None of the values below was calculated or measured; each is a machine-learned estimate of what the named method would yield. Some random noise has been added.

The short answer is that the ML-estimated r²SCAN relaxed separation work (lower of the values for leaving the impurity on the film or on the substrate) for Pb(111)/MgF2(110) (rutile structure) with an amount of O equivalent to 1.29 ML between film and substrate (remark: not checked against measurements) is about 0.24 J/m^2.
Here the interfacial work of separation for Mo-terminated SrMoO3(001) (cubic perovskite structure) coated with Bi(0001), with 6.4e14 Cl atoms per square centimetre at the boundary (remark: not checked against measurements) is given by ML-estimated r²SCAN as 0.31 J/m^2.
We report the ML-estimated r2SCAN+rVV10 relaxed work of separation (impurity left on the energetically preferred surface) for the Au(111)/ReO3(110) (rhenium trioxide structure) junction incorporating 1.3e15 Si atoms per square centimetre (remark: this method has passed no lab check, and failed one on pairs that react) as 1.46 J/m^2.
Within the ML-estimated r2SCAN+rVV10 approximation, the relaxed work of adhesion for an overlayer of Pb(111) on Ti-terminated Ti2AlC(0001) (211 MAX structure) with 4.1e14 S atoms per square centimetre at the buried interface (remark: this method has passed no lab check, and failed one on pairs that react) takes the value 1.1 J/m^2.
